Compound & Space group & System & Method & Workfunction [eV] \\
\hline
scandium hafnium carbide (Sc$_{6}$Hf$_{2}$C) & #194 & (0001)-oriented surface & ML-r2SCAN meta-GGA & 3.83 \\
Au2ZrAl & Fm-3m & (110) surface & ML-DFT (PBEsol) & 4.49 \\
Hf$_{3}$Pd$_{4}$Al intermetallic & #123 & (001)-oriented surface & ML-r2SCAN meta-GGA & 4.39 \\
beryllium boride (Be$_{3}$B$_{2}$) & #127 & (310)-oriented surface & ML-r2SCAN meta-GGA & 4.31 \\